# Neural-network predictions for real and hypothetical materials (not simulated directly)

With ML-DFT (r2SCAN), we obtain for a (021) slab of Ga2MnSr [Pmc21] a surface energy per unit area of 0.89 J/m2.
Calculations on the a-SiO2/a-HfO2 interface with Be–Y oxide interlayer (cation ratio 50:50) with ML-DFT (r2SCAN) (remark: a learned potential made the glass; this method failed a lab check; the HfO2 is largely crystalline) yield a ΔVth of -0.192 V.
With ML-DFT (r2SCAN), we obtain for PtZn4Al [F-43m] a bulk resistivity at room temperature of 18.5 μΩ·cm.
With ML-r²SCAN with HSE06 band edges, we obtain for FeGe on AlN(10-10) (remark: this method failed a lab check) a Schottky barrier to the conduction band of 2.45 eV.
Calculations on a film of Bi3Tc on a-Al2O3, with 7 interfacial O atoms per nm² with ML-DFT (r2SCAN) (remark: a learned potential made the glass; this method failed a lab check) yield an effective metal work function of 4.98 eV.
Calculations on the interface of InP with Zn0.125Cd0.1875Mg0.6875Se on a (001) GaSb substrate with ML-HSE06 + SOC (remark: this method failed a lab check) yield a barrier height for holes going from the first layer to the second layer of 1.00 eV.
Calculations on Hg3Y2Na2 [I4/mmm] with ML-r²SCAN+rVV10 yield a predicted E_gap of 0.00 eV.
With ML-DFT (PBEsol), we obtain for BiLuLa [C2/m] a formation energy per atom of -0.64 eV/atom.
Calculations on monolayer HfS2 on Pb(111) with ML-r²SCAN+rVV10 yield a work of separation without relaxation of 0.48 J/m2.
Calculations on amorphous Si29.3Ta3.5La2.1O54.7N10.4 with an ML model of a learned potential yield a density (d) of 3.16 g/cm³.
Calculations on a S vacancy in InGeS3 [C2/m] with ML-DD-RSH-CAM (remark: further charges may be stable) yield a (0/1-) thermodynamic transition level above the valence band edge of 1.50 eV.
Calculations on CdNaP2O7 [P21] (calculated at 300 K) with ML-DFT (r2SCAN) yield a lattice contribution to thermal conductivity in the isotopically pure limit of 1.17 W m-1 K-1.
Calculations on LiNbCoAl [P3m1] with ML-DFT (r2SCAN) yield an electron effective mass of 0.76 m₀.
With ML-r²SCAN+rVV10 with HSE06 band edges, we obtain for single-layer InSe contacted by NiTe2 (remark: this method failed a lab check) a Schottky barrier to the conduction band of 0.55 eV.
Calculations on BaTeF6 [P-1] with ML-hybrid DFT (HSE06) yield a predicted E_gap of 5.54 eV.
With ML-DFT (r2SCAN), we obtain for the (100) surface of LaHfF7 [P21/c] an ionization energy of 10.10 eV.